Estimates from a network trained on simulations for real and hypothetical materials (not simulated directly)

[ML-r²SCAN] LuNbN₂ [Pnma, orthorhombic], (100) surface: E_vac − E_F = 3.52 eV
[ML-r²SCAN] Na₆SrZnP₄O₁₅ [P2₁/c, monoclinic], T = 300 K: lattice thermal conductivity without isotope scattering = 1.04 W/mK
[ML-r²SCAN with HSE06 band edges] Si(001)–Yb₃Ge₅ interface (remark: this method failed a lab check): electron Schottky barrier = 0.15 eV
[ML-HSE] Ba3BN3 [P4/mmm], (110) surface, from the bulk band edges: valence band maximum below the vacuum level = 2.28 eV
[ML-r²SCAN] WV electrode on a-HfSiO₄ (remark: a learned potential made the glass; this method failed a lab check): effective metal work function = 4.16 eV
[ML-r²SCAN] Ni₂Ge₃S₈ [C2/m, monoclinic], (001) surface: γ_surf = 0.12 J m-2
[ML-r²SCAN+rVV10] amorphous Ge-Se (49 at.% Se, balance Ge) (remark: a learned potential made the glass): formation energy relative to the pure elements = -0.11 eV per atom
[ML-r²SCAN+rVV10] C6H14ClNO6 [P21]: compression modulus = 18.3 GPa
[ML-r²SCAN+rVV10] amorphous Ge9As10Se58Te23 (remark: a learned potential made the glass): mass density (ρ) = 4.68 g/cm³
[ML-r²SCAN+rVV10] Mo₂TeSe₃ [P3m1, trigonal], neutral Se vacancy defect, at the Se-rich extreme: formation enthalpy = 3.19 eV
[ML-r²SCAN+rVV10] Sn(100) on NaTaO3(010) (orthorhombic perovskite structure) (remark: this method failed a lab check): separation work = 0.42 J m-2
[ML-r²SCAN+rVV10] amorphous tin hafnium indium oxide (Hf/(Sn+Hf+In) = 0.3, In/(Sn+Hf+In) = 0.05) (remark: a learned potential made the glass): elastic modulus = 133 GPa
[an ML model of a learned potential] amorphous Ge-Te-S-Ga (27 at.% Te, 13 at.% S and 11 at.% Ga, balance Ge): mass density (ρ) = 4.85 g/cm³
[ML-r²SCANh] MgTa2S6 [Pmn21]: static dielectric constant κ = 28.5
[ML-r²SCAN+rVV10] GdIF [P6₃mc, hexagonal], (213̄0) surface: valence band maximum below the vacuum level = 3.53 eV
[ML-r²SCAN+rVV10] amorphous Se-Te-Ge (25 at.% Te and 16 at.% Ge, balance Se) (remark: a learned potential made the glass): mass density (ρ) = 4.63 g/cm³
[ML-r²SCAN+rVV10] amorphous IZO (In:Zn = 61:39) (remark: a learned potential made the glass): mass density (ρ) = 6.50 g/cm³
[ML-HSE] Ca₃TaMn₂C₂O₁₄ [P2, monoclinic], (111̄) surface, from the bulk band edges: valence band maximum below the vacuum level = 7.45 eV
[ML-r²SCAN] amorphous Sb-Te-Se-Ge (13 at.% Te, 12 at.% Se and 7 at.% Ge, balance Sb) (remark: a learned potential made the glass): zero-frequency dielectric constant = 41.8
[ML-r²SCAN] AgAl₁₅O₂₄ [R3, rhombohedral]: elastic shear modulus = 147 GPa
[ML-r²SCAN+rVV10] amorphous Zr60Hf28Ti12 oxide (remark: a learned potential made the glass): elastic modulus = 141 GPa
[ML-r²SCAN+rVV10 with HSE06 band edges] ML α-In₂Se₃ (octahedral In down) in contact with In(001) (remark: this method failed a lab check): electron Schottky barrier = -0.53 eV
[ML-r²SCAN] In₂AsP(001)–OsB₂ interface: energy per unit interface area = 1.54 J m-2
[ML-r²SCAN+U+rVV10] MgMn₂Si₄O₁₂ [C2, monoclinic] (remark: without LO-TO splitting): top zone-centre optical mode = 1107 cm-1
[ML-r²SCAN+rVV10] amorphous magnesium indium gallium oxide (In/(Mg+In+Ga) = 0.26, Ga/(Mg+In+Ga) = 0.23) (remark: a learned potential made the glass): mass density (ρ) = 4.80 g/cm³
[ML-r²SCAN+rVV10] C₁₄H₁₁F₂N₃S [P1̄, triclinic] (remark: without LO-TO splitting): top zone-centre optical mode = 3187 cm-1
[ML-HSE] TiCu₃Si₂O₉ [Pmc2₁, orthorhombic]: optical dielectric constant = 3.36
[ML-r²SCAN with HSE06 band edges] O-terminated diamond(001)–Au₃Cu interface (remark: this method failed a lab check): electron Schottky barrier = 2.63 eV
[ML-r²SCAN] MgTi₂Pd₄Zn [R3̄m, rhombohedral]: ΔH_f = -0.62 eV per atom
[ML-r²SCAN+rVV10] BaLa₂O₄ [I4/mcm, tetragonal], T = 300 K: lattice thermal conductivity without isotope scattering = 2.84 W/mK
[ML-HSE] BaMg₂O₃ [P3̄m1, trigonal], O vacancy defect (remark: further charges may be stable): donor level (0/+) above E_v = 3.47 eV
[ML-r²SCAN+rVV10] film of Ni₃Si(110) (Pm3̄m) on TlNbS₃(010) (Amm2) (remark: this method failed a lab check): ideal work of separation (W_sep) = 2.15 J m-2